Values estimated by a neural network for known or invented materials (not calculations)

With ML-r2SCAN with hybrid band edges, we obtain for amorphous Sn0.8La0.2O1.9 on GaN (remark: a learned potential made the glass; this method failed a lab check) an Ec(insulator) - Ec(semiconductor) of -0.73 eV. Calculations on the Ti0.6P0.4O2.2/GaN heterojunction with ML-r2SCAN with hybrid band edges (remark: a learned potential made the glass; this method failed a lab check) yield an Ec(insulator) - Ec(semiconductor) of 1.35 eV.